ML-HSE06 gives HfSc2CaO6 (P21/m) a high-frequency dielectric constant ε∞ of 4.07.